Surrogate-model predictions

Nb<sub>3</sub>B<sub>4</sub>(001)/TaC(100) junction by surrogate r2SCAN+rVV10 => work of separation 5.3 J/m²
V(110) on top of δ-MoN-structured MoN(10−10) by surrogate r2SCAN+rVV10 (remark: this method has passed no lab check, and failed one on pairs that react) => work of separation 5.14 J/m²